Q: What does ML-r²SCAN give for CsS4 (space group P21/c)?
A: The mean lattice thermal conductivity with one isotope of each element at 300 K by the Boltzmann equation in r2SCAN is 0.4 W/(m K).